Estimates, from a fitted model

ML-estimated band gap [electronvolts]
Al2Cd3Se18Si6 is 2.63
TbH2FO2 is 6.31
AlNaS2 is 4.34
Ga6MgS4Se12Zn6 is 2.72
Ga0.001Pb0.999Se is 0.24
ordered AgIn0.5Al0.5Se2 is 1.88
AgCs3Se8Sn3 is 1.77
rubidium germyl (RbGeH3) is 3.09
Mn0.98Ni0.02Fe2O4 is 1.54
FeSn4P4 is 0.52
KCu3Se2 is 1.20
Rb2Mg0.33Hg5.67S7 is 1.66
BiSc0.75Ce0.25Te3 is 0.18
As6Cu6MgS19Sn3 is 1.35
LiAl0.05Ga0.95Se2 is 3.27
Ge0.28TePb0.72 is 0.35
BaGd3Ti2Nb3O17 is 3.47
Ba3Cu2O5S2Sc2 is 3.00
diholmium triselenide (Ho2Se3) (space group Pnma) is 1.88
K2Ga3CuSe2.4S3.6 is 2.11
CsGdZnS2.9Se0.1 is 3.59
Be3Hf2Na6S22Sn6 is 2.46
Mo0.9W0.1S2 is 1.94
Be2Si0.96Ge0.04O4 is 8.20
Ba2MgO6 is 3.91
SrTi3O8 is 3.06
ErCo0.576Ni0.384Sb (space group F-43m) is 0.23
Ca2MnAl0.2Ga0.8O5 is 2.10
SrHf0.85Zr0.15O3 is 5.78
FeAs(SeO3)3 is 2.77
CuGeSe3Tl is 1.24
Fe2S0.12O2.88 is 1.67